Estimates, from a fitted model

# ML-estimated highest phonon frequency [THz]; ML-estimated volume per atom V₀ [Å³/atom]; ML-estimated θ_D [K]
RbBaF₃ | 8.62, 22.0, 245
Ni2.7Al0.3O4 | 19.9, 9.46, 500
CdPtSe₃ | 6.65, 22.5, 194
BaO₁₅P₆PbSc₂ | 34.7, 14.90, 365
NaCdCO₃F | 45.8, 12.77, 344
K₃AlO₂ | 18.6, 22.9, 272
ZnGeSe3 | 9.31, 24.4, 218
LiPSeO₅ | 32.9, 12.24, 397
SrSb₂F₁₂ | 20.9, 14.73, 249
Sb₂S₂.₆Se₀.₄ [No. 166] | 9.26, 24.7, 214
Nd9YGa4O21 | 20.6, 14.96, 400
LiCs₂InBr₆ [No. 166] | 7.36, 33.1, 139
Nd3ZnN | 9.22, 23.7, 253
Ca₂H₆Ru | 54.8, 10.43, 506
LiCdO₂ | 17.5, 10.99, 398
Ti₄FeCuO₁₀ | 24.2, 10.96, 579